Approximate values from a learned model for known or invented materials

Calculations on the Pd3Se4 homobilayer with ML-r²SCAN+rVV10 (remark: this method failed a lab check) yield a work of separation of 0.539 J/m2.

Calculations on the (40-1) face of Lu2S3 (lutetium sulfide) (space group C2/m) with ML-DFT-r2SCAN yield a specific surface energy of 0.55 J/m2.

Calculations on an In0.3125Ga0.6875As0.3125Sb0.6875/Hg0.25Cd0.75S0.8125Te0.1875 heterostructure, coherently strained to (110)-oriented GaSb with ML-HSE06+SOC (remark: this method failed a lab check) yield a band offset VBM(In0.3125Ga0.6875As0.3125Sb0.6875) − VBM(Hg0.25Cd0.75S0.8125Te0.1875) of 1.14 eV.

With ML-DFT-r2SCAN, we obtain for Zn2SiTe4 (space group P-1) (temperature: 300) a direction-averaged phonon thermal conductivity of the isotopically pure crystal at room temperature from the Boltzmann transport equation with r2SCAN of 3.8 W/mK.

With ML-r²SCAN+U, we obtain for FeY2Li3Ge3O12 (space group P2_1/c) a bulk modulus B of 104 GPa.

With ML-r²SCAN+U, we obtain for MnNa4TeO6 (space group C2) an average electron effective mass of 0.45 m_0.

Calculations on hexagonal NbN(10-10) on cubic Rb2O(111) with ML-r²SCAN+rVV10 (remark: this method failed a lab check) yield a work of separation of 0.68 J/m2.

Calculations on hexagonal NbN(10-10) on cubic CaO(100) with ML-r²SCAN+rVV10 (remark: this method failed a lab check) yield a work of separation of 0.66 J/m2.

With ML-r²SCAN+rVV10 with HSE06 band edges, we obtain for 1L HfSe2 on a RuO2(110) electrode (remark: this method failed a lab check) a φBn of 0.70 eV.

Calculations on CaSr7Ba24O32 (space group R3m) with ML-r²SCANh yield a predicted bandgap of 3.53 eV.

Calculations on amorphous Si76Ta16La8 oxynitride with 22% N with an ML model of a learned potential yield a density (d) of 3.68 g/cm³.

Calculations on Zn5Co6Ti (space group P2/m) with ML-DFT-r2SCAN yield a ΔEf of -0.05 eV/atom.

With ML-DFT-r2SCAN, we obtain for Zr3Ta/HfO2 (remark: a learned potential made the glass) an unrelaxed work of separation of 3.68 J/m2.

With ML-PBEsol+SOC, we obtain for LuN2 (space group Fd-3m) an electrical resistivity at 300 K of 41.2 μΩ cm.

With ML-r²SCAN+rVV10, we obtain for Pt3Au2(01-11) (space group P-3m1) a work function Φ of 5.58 eV.

With ML-HSE06+SOC, we obtain for a MgSe0.9375Te0.0625/In0.3125Ga0.6875Sb heterostructure, coherently strained to (001)-oriented InP (remark: this method failed a lab check) a band offset CBM(In0.3125Ga0.6875Sb) − CBM(MgSe0.9375Te0.0625) of -0.31 eV.

Calculations on O vacancy in CdZr2O5 (space group Cmcm) with ML-r²SCAN with HSE06 band edges (remark: further charges may be stable) yield a donor level (+/0) above Ev of 3.37 eV.

With ML-DFT-HSE06, we obtain for PdCu2P2O7 (space group Imma) an ion-clamped dielectric constant of 3.35.

With ML-DFT-r2SCAN, we obtain for Fe12Co17 (space group I-43m) a G of 78 GPa.

Calculations on Ag2Mg2KFrS4(001) (space group P-1) with ML-r²SCAN+rVV10 yield a specific surface energy of 0.34 J/m2.

Calculations on NaYGeO3 (space group Pna2_1) with ML-DFT-r2SCAN yield an ion-clamped dielectric constant of 3.80.

With ML-DFT-r2SCAN, we obtain for the (101) surface of BaCa2Sc6Sn4Ir5 (space group Pm) a specific surface energy of 1.01 J/m2.

Calculations on amorphous titanium germanium oxide (Ti0.66Ge0.34O2) with ML-r²SCAN with HSE06's shift (remark: a learned potential made the glass; this method failed a lab check) yield a predicted band gap energy by the Tauc method of 4.25 eV.

Calculations on Ga6Sc2Na3Rb3S15 (space group P4/nmm) with ML-r²SCAN and r²SCAN+rVV10 yield an ion-clamped dielectric constant of 4.55.

With ML-r²SCAN+rVV10, we obtain for Li2NaPSe4 (space group I-42m) a G of 9.4 GPa.

With ML-DFT-r2SCAN, we obtain for TiGaScMgO6 (space group R3) (remark: without LO-TO splitting) a highest optical phonon frequency at Γ of 717 cm-1.

With ML-DFT-r2SCAN, we obtain for MnNi3N(110) (space group Pm-3m) a specific surface energy of 1.99 J/m2.

With ML-r²SCAN+rVV10, we obtain for In31MoS32 (space group R3) a G of 16.2 GPa.

With ML-RPBE, we obtain for Cu3Ti2(201) (space group Cmce) a ΔE_H (RPBE) of -0.78 eV.

Calculations on ScPd2Ga/AlGaN2(000-1) with ML-DFT-r2SCAN yield an interfacial energy per unit area (γ_int) of 0.63 J/m2.

Calculations on TiCr2/ZnO(0001) with ML-r²SCAN with HSE06 band edges (remark: this method failed a lab check) yield a φBn of -0.62 eV.

With ML-r²SCAN and r²SCAN+rVV10, we obtain for Se2O (space group P1) an ion-clamped dielectric constant of 5.53.